Task: estimate the ML-r²SCAN+rVV10 result for a-In$_{29.4}$Zn$_{7}$Al$_{5}$O$_{58.6}$ (remark: a learned potential made the glass).
Answer: Young modulus 109 GPa

Task: estimate the ML-r²SCAN+rVV10 result for a-SiN$_{0.333}$ (ρ = 2.738 g/cm³) (remark: a learned potential made the glass).
Answer: Young modulus 161 GPa

Q: What does ML-r²SCAN+rVV10 give for amorphous Te64Co27Al9 oxide (remark: a learned potential made the glass)?
A: The Young modulus is 51.6 GPa.

Q: What does ML-r²SCAN+rVV10 give for melt-quenched amorphous 81.6HfO$_2$-16.3SiO$_2$-2Al$_2$O$_3$ (mol%) (remark: a learned potential made the glass)?
A: The Young modulus is 135 GPa.

Task: estimate the ML-r²SCAN result for iron-cobalt-boron metallic glass (56 at.% Fe, 23 at.% Co and 21 at.% B) (remark: a learned potential made the glass; the modulus is about 15% above a fully relaxed glass's).
Answer: Young modulus 180 GPa

Task: estimate the ML-r²SCAN result for cobalt-tantalum-chromium-boron metallic glass (70 at.% Co, 8 at.% Ta, 6 at.% Cr and 16 at.% B) (remark: a learned potential made the glass; the modulus is about 15% above a fully relaxed glass's).
Answer: Young modulus 177 GPa

Q: What does ML-r²SCAN+rVV10 give for a-Bi$_{24.2}$Hf$_{17.5}$O$_{32}$N$_{26.2}$ (remark: a learned potential made the glass)?
A: The Young modulus is 82 GPa.

Task: estimate the ML-r²SCAN+rVV10 result for a-Hf$_{23.7}$Ta$_{6.8}$Al$_{2}$O$_{67.5}$ (remark: a learned potential made the glass).
Answer: Young modulus 140 GPa